Machine-learning estimates, not calculations

R-3m Ba3P2O8(0001) with a Cmc21 Si2N2O(100) overlayer by estimated r2SCAN+rVV10 => work of separation 0.79 J/m²
I4/mmm Th2N2Te(101) with a Pnma Fe3C(110) overlayer by estimated r2SCAN+rVV10 (remark: this method failed a lab check: work of separation) => work of separation 1.42 J/m²
Fd-3m NdMg2(111) with a Cmcm SrSn(010) overlayer by estimated r2SCAN+rVV10 => work of separation 1 J/m²
Ti(0001)–Sb2O3(100) interface by estimated r2SCAN+rVV10 (remark: this method failed a lab check: a work of adhesion's change between two substrates) => work of separation 3.8 J/m²
Fdd2 Ag2O3(010) with a P-3m1 HfSe2(0001) overlayer by estimated r2SCAN+rVV10 => work of separation 0.59 J/m²
Pm-3m Ti3AlN(111) with a P63/mmc Cd(0001) overlayer by estimated r2SCAN+rVV10 => work of separation 2.2 J/m²
I41md NbAs(001) on Cmcm Zr3AlN(021) by estimated r2SCAN+rVV10 => work of separation 4.18 J/m²
P21/c MoO2(010) with a Fm-3m PaAs(100) overlayer by estimated r2SCAN+rVV10 => work of separation 2.23 J/m²
I41/amd ScVO4(110) on Pmc21 ScAlN2(100) [wurtzite (11-20)] by estimated r2SCAN+rVV10 => work of separation 1.32 J/m²
Pa-3 RuTe2(100) with a Fm-3m Na2Se(110) overlayer by estimated r2SCAN+rVV10 => work of separation 0.43 J/m²
P4/mmm PdHg(110) with an I4/mmm WSi2(110) overlayer by estimated r2SCAN+rVV10 => work of separation 2.76 J/m²
R-3m Sr2NI(0001) with a Pm-3n V3Sb(111) overlayer by estimated r2SCAN+rVV10 (remark: this method failed a lab check: work of separation) => work of separation 0.58 J/m²